Calculated results with some random noise added

- monoclinic HfO2 (space group P21/c), 1NN complex of the Sr-on-Hf substitution with Ta occupying one Hf site: approximate HSE06 (remark: the host may rearrange around Sr_Hf–Ta_Hf(+1); the host may rearrange around Sr_Hf(0)) association energy for Sr_Hf(0) + Ta_Hf(+1) → Sr_Hf–Ta_Hf(+1) -0.13 eV